Q: What does ML-DFT-r2SCAN give for VPt3 on Cd2SeTe(001)?
A: The interface energy is 0.91 J/m².

Task: estimate the ML-r2SCAN+rVV10 result for a (011̄2)-oriented TiZrCaN₃ surface (P3m1, no. 156).
Answer: surface energy 1.37 J/m2

Q: What does ML-DFT-HSE06 give for CsPO₃ (R3̄, no. 148)?
A: The estimated band gap is 6.59 eV.

Q: What does ML-DFT-r2SCAN give for Cd₃InP₃ (P6₁, no. 169)?
A: The estimated band gap is 0.49 eV.

Q: What does ML-DFT-r2SCAN give for WNb₂Ba₄O₁₂ (R3m, no. 160)?
A: The electronic permittivity by r2SCAN is 4.62.

Task: estimate the ML-r2SCAN with HSE06 band edges result for Pᵢ in chalcopyrite BeSiP₂ (remark: further charges may be stable).
Answer: transition level above valence band (+1/0) 1.02 eV

Q: What does ML-r2SCAN+rVV10 with HSE06 band edges give for single-layer SnSe₂ supported on TaS₂ (remark: this method failed a lab check)?
A: The electron barrier is 0.92 eV.

Task: estimate the ML-HSE06 + SOC result for the junction between Ge₁₋ₓSnₓ (x = 0.125) and Si₁₋ₓGeₓ (x = 0.6875) (substrate: Si₀.₇₅Ge₀.₂₅(001)) (remark: this method failed a lab check).
Answer: hole barrier from the first layer into the second 0.59 eV

Q: What does ML-DFT-r2SCAN give for the Ga_Au–Au_Ga double antisite in Au₄Ga₄Y₃Sr (Pmc2₁, no. 26) (charge: 0)?
A: The energy to exchange two nearby atoms is 0.22 eV.

Task: estimate the ML-DFT-r2SCAN result for a (100)-oriented InCo₃Sc₄ surface (P4/mmm, no. 123).
Answer: surface energy 1.78 J/m2

Task: estimate the ML-DFT-r2SCAN result for the (11-20) surface of Mg12Bi7Sb (R-3).
Answer: ionization potential 4.26 eV

Q: What does ML-DFT-r2SCAN give for La₅CN₄ (Immm, no. 71)?
A: The resistivity at 300 K is 130 μΩ cm.

Task: estimate the ML-DFT-r2SCAN result for Fe and Si on each other's sites in ScFe2Si6 (Fm-3m) (charge: 0).
Answer: energy to exchange two nearby atoms 2.45 eV

Q: What does ML-DFT-r2SCAN give for a (100)-oriented Al₆NiTh surface (P4/mmm, no. 123)?
A: The surface energy is 1.32 J/m2.

Q: What does ML-r2SCANh give for Ta₇La₇CaSeO₃₂ (P1, no. 1)?
A: The estimated band gap is 4.27 eV.

Q: What does ML-r2SCAN+D3 give for amorphous Ge41Te38Se21 (remark: a learned potential made the glass)?
A: The formation energy is -0.02 eV/atom.